Rough figures, taken from calculations and perturbed at random

Compound, Space group, System, Functional, Binding energy (positive if they attract) (Ga_Zr(-1) + Ti_Zr(-2) → Ga_Zr–Ti_Zr(-3)) [eV]
monoclinic ZrO2, P2_1/c, Ti_{Zr}-Ga_{Zr} pair, approximate DFT-HSE06, -0.47